Estimated by a model fitted to DFT

Sc₂Te₃ (001) covered by SrP (101̄0) was studied in surrogate r²SCAN+rVV10, where its work of separation equals 0.9 J/m^2.
VNi₃ (112) covered by Rh (111) was studied in surrogate r²SCAN+rVV10, where its work of separation equals 5.2 J/m^2.
Nb₃Pt (110) covered by PtTe (0001) was studied in surrogate r²SCAN+rVV10, where its work of separation equals 2.3 J/m^2.
Within surrogate r²SCAN+rVV10, K₃Bi (101̄0) covered by LaMg₂ (111) (remark: this method failed a lab check: work of separation) is found to have a work of separation of 0.7 J/m^2.